Estimated by a model fitted to DFT

Task: estimate the ML-estimated r²SCAN+rVV10 result for cubic BaF2(110) with an orthorhombic Cu2SnTe3(121) overlayer (remark: this method failed a lab check: work of separation).
Answer: ideal work of separation 0.4 J m-2

Task: estimate the ML-estimated r²SCAN+rVV10 result for oP10-CrB4(001) with a cubic TbHg(110) overlayer.
Answer: ideal work of separation 3.04 J m-2

Task: estimate the ML-estimated r²SCAN+rVV10 result for orthorhombic PbCl2(100) with a monoclinic TaSb2(10-1) overlayer (remark: this method failed a lab check: work of separation).
Answer: ideal work of separation 0.28 J m-2

Q: What does ML-estimated r²SCAN+rVV10 give for TiO2(101) (P42/mnm) with a fcc Al(100) overlayer (remark: this method failed a lab check: work of separation)?
A: The ideal work of separation is 1.46 J m-2.